Estimates for ideal, clean interfaces

Q: What does surrogate r2SCAN+rVV10 give for P21/c zirconia(111) covered by Fm-3m silver(100) (remark: this method failed a lab check: work of separation)?
A: The separation work is 0.71 J m-2.

Task: estimate the surrogate r2SCAN+rVV10 result for CuPd(110) deposited on C49-structured titanium disilicide (001) (remark: this method has passed no lab check, and failed one on pairs that react).
Answer: ideal work of separation (W_sep) 3.7 J m-2

Task: estimate the surrogate r2SCAN+rVV10 result for P-3m1 BaMg2Sb2(10-11) covered by P-6m2 molybdenum phosphide (0001) (remark: this method failed a lab check: work of separation).
Answer: separation work 1.9 J m-2

Q: What does surrogate r2SCAN+rVV10 give for I4/mmm barium orthoplumbate (112) covered by P63/mmc Pm(0001) (remark: this method failed a lab check: work of separation)?
A: The separation work is 3.14 J m-2.

Task: estimate the surrogate r2SCAN+rVV10 result for R-3m RbDyO2(10-14) covered by P-3m1 magnesium bromide (0001).
Answer: separation work 0.28 J m-2

Task: estimate the surrogate r2SCAN+rVV10 result for R-3m magnesium cyanamide (01-12) covered by I-42d copper indium diselenide (101).
Answer: separation work 0.43 J m-2

Task: estimate the surrogate r2SCAN+rVV10 result for Pm-3m TiRe(110) on I-42d AgInSe2(110) (remark: this method failed a lab check: work of separation).
Answer: separation work 2.43 J m-2

Q: What does surrogate r2SCAN+rVV10 give for I41/amd Mg2NF(001) on F-43m Li2AgSb(100)?
A: The separation work is 0.94 J m-2.

Q: What does surrogate r2SCAN+rVV10 give for P-6m2 TaN(10-10) on F-43m GaSb(110) (remark: this method failed a lab check: work of separation)?
A: The separation work is 0.68 J m-2.

Task: estimate the surrogate r2SCAN+rVV10 result for I-42d magnesium germanium phosphide (110) covered by Pmmn Cu3Al(021) (remark: this method failed a lab check: work of separation).
Answer: separation work 1.81 J m-2

Task: estimate the surrogate r2SCAN+rVV10 result for C2/m CuNbO3(110) covered by C2/m Ni3Sn4(20-1) (remark: this method failed a lab check: work of separation).
Answer: separation work 0.78 J m-2

Task: estimate the surrogate r2SCAN+rVV10 result for Cmcm zirconium disilicide (010) covered by P6/mmm vanadium diboride (10-11).
Answer: separation work 3.01 J m-2

Q: What does surrogate r2SCAN+rVV10 give for F-43m AlP(110) on Cmc21 Bi2SiO5(110)?
A: The separation work is 1.88 J m-2.